A fitted model's guesses for materials that may not exist (not first-principles results)

| formula | space group | method | ε$_{inf}$ |
|---|---|---|---|
| titanium chromium bismuth oxide Ti$_{23}$CrBi$_3$O$_{52}$ | I$\bar{4}$, #82 | ML-HSE06, on the structure from r2SCAN+U | 5.42 |